Output of a DFT surrogate for real and hypothetical materials

According to ML-r2SCAN meta-GGA, Cr8GaCu7Ir4 in Pnnm has an estimated bandgap energy of 0.00 eV.